Surrogate-model predictions

1. c-boron nitride, nearest-neighbor V_{N}–Fe_{i} pair: ML-predicted HSE06 hybrid DFT E_b (E_F = E_v + E_g/2, energy released on pairing) 1.82 eV
2. alpha-quartz SiO2 (space group P3221), Nb on Si's site next to interstitial O: ML-predicted HSE06 hybrid DFT E_b ((Nb_{Si}–O_{i})′′ formed from Nb_{Si}× + O_{i}′′, energy released on pairing) 1.19 eV
3. monoclinic zirconium(IV) oxide (space group P21/c, no. 14), nearest-neighbor Sn_{Zr}–Sr_{Zr} pair: ML-HSE06 hybrid DFT (remark: shallow levels aren't counted) transition level ε(0/2-) measured from the VBM 1.42 eV
4. theta-aluminum(III) oxide, nearest-neighbor Mg_{Al}–Li_{i} pair: surrogate HSE06 hybrid DFT (remark: shallow levels aren't counted) transition level ε(1+/0) measured from the VBM 0.12 eV
5. rhombohedral yttrium oxide fluoride (space group R-3m, no. 166), diffusion of interstitial tin, 4+ charge state: ML-HSE06 hybrid DFT migration barrier 2.67 eV
6. zinc monoxide, nearest-neighbor Zr_{Zn}–F_{i} pair: surrogate HSE06 hybrid DFT E_b (neutral defects, energy released on pairing) 3.2 eV
7. monoclinic HfO2 (space group P21/c), P on O's site next to Ta on Hf's site: estimated HSE06 hybrid DFT (remark: shallow levels aren't counted) transition level ε(1-/2-) measured down from the CBM 0.4 eV
8. InGaZnO4 (space group P2/m), Li on Ga's site next to Re on In's site, an ordered alloy: estimated HSE06 hybrid DFT (remark: shallow levels aren't counted) transition level ε(1+/0) measured from the VBM 2.36 eV
9. 4H-carborundum, nearest-neighbor As_{C}–Zn_{Si} pair: estimated HSE06 hybrid DFT E_b ((As_{C}–Zn_{Si})′ formed from As_{C}• + Zn_{Si}′′, energy released on pairing) 1.35 eV
10. gallium monoarsenide, nearest-neighbor S_{As}–K_{i} pair: ML-estimated HSE06 hybrid DFT E_b (neutral defects, energy released on pairing) 0.06 eV
11. ordered zinc-blende In0.5Ga0.5As (space group P-4m2, no. 115), diffusion of interstitial chromium, 2+ charge state: ML-predicted r2SCAN meta-GGA migration barrier 0.56 eV
12. β-gallium sesquioxide (space group C2/m, no. 12), nearest-neighbor Ti_{Ga}–N_{i} pair: ML-predicted HSE06 hybrid DFT E_b (E_F = E_v + E_g/2, energy released on pairing) 0.06 eV
13. anatase TiO2 (space group I41/amd), C on O's site next to C on Ti's site: ML-HSE06 hybrid DFT E_b ((C_{O}–C_{Ti})× formed from C_{O}× + C_{Ti}×, energy released on pairing) 2.51 eV
14. aluminium nitride, nearest-neighbor As_{N}–Ca_{Al} pair: surrogate HSE06 hybrid DFT E_b (p-type limit, E_F = E_v, energy released on pairing) 2.59 eV
15. rutile SnO2 (space group P42/mnm), C on Sn's site next to Sc on Sn's site: surrogate HSE06 hybrid DFT E_b ((C_{Sn}–Sc_{Sn})•• formed from C_{Sn}• + Sc_{Sn}•, energy released on pairing) 1.18 eV
16. diamond-cubic carbon (space group Fd-3m, no. 227), diffusion of the La_{C}-V_{C} complex, 1+ charge state: ML-HSE06 hybrid DFT migration barrier 8.88 eV
17. disilicon dinitride oxide (space group Cmc21, no. 36), nearest-neighbor Cl_{N}–Sr_{Si} pair: ML-estimated HSE06 hybrid DFT (remark: shallow levels aren't counted) transition level ε(2+/1+) measured down from the CBM 5.86 eV
18. 2H-tungsten(IV) selenide (space group P63/mmc, no. 194), nearest-neighbor As_{W}–F_{Se} pair: ML-HSE06 hybrid DFT E_b (n-type limit, E_F = E_c, energy released on pairing) 0.44 eV
19. gallium mononitride, nearest-neighbor Na_{Ga}–F_{i} pair: surrogate HSE06 hybrid DFT E_b (neutral defects, energy released on pairing) 1.98 eV
20. zinc-blende Si0.5Ge0.5, nearest-neighbor P_{Si}–Pt_{Ge} pair, ordered mixed crystal: surrogate HSE06 hybrid DFT E_b (neutral defects, energy released on pairing) 1.19 eV
21. ordered Hf0.5Zr0.5O2 (space group Pc, no. 7), nearest-neighbor Mn_{Zr}–Si_{Hf} pair, ordered mixed crystal: ML-HSE06 hybrid DFT E_b ((Mn_{Zr}–Si_{Hf})•• formed from Mn_{Zr}• + Si_{Hf}•, energy released on pairing) 0.4 eV
22. zircon-type ZrSiO4, nearest-neighbor P_{Si}–Ta_{Zr} pair: ML-predicted HSE06 hybrid DFT E_b ((P_{Si}–Ta_{Zr})• formed from P_{Si}• + Ta_{Zr}×, energy released on pairing) 0.2 eV
23. beta-trisilicon tetranitride (space group P63/m, no. 176), nearest-neighbor B_{Si}–Nb_{Si} pair: surrogate HSE06 hybrid DFT E_b ((B_{Si}–Nb_{Si})′ formed from B_{Si}′ + Nb_{Si}×, energy released on pairing) 0.38 eV
24. rutile GeO2 (space group P42/mnm), Sc on Ge's site next to Si on Ge's site: ML-HSE06 hybrid DFT (remark: shallow levels aren't counted) transition level ε(0/1-) measured from the VBM 0.64 eV